# Approximate values from a learned model for known or invented materials (not first-principles results)

We ran ML-DFT (r2SCAN) on RaSiO3 [R-3, rhombohedral] and found that its conduction-band effective mass parallel to the ab plane is 0.40 m_e.